Within ML-r2SCAN+rVV10, AgAuRu2S5 (Cm) is found to have an E_form of -0.35 eV atom⁻¹. Within ML-r²SCAN, O9S2TlV (P2_12_12_1) is found to have an E_form of -1.67 eV atom⁻¹. Within ML-r2SCAN+U, BiTiVO6 (Pc) is found to have an E_form of -2.42 eV atom⁻¹. Ga2Zn5Zr4 (C2/m) was studied in ML-r²SCAN, where its E_form equals -0.41 eV atom⁻¹.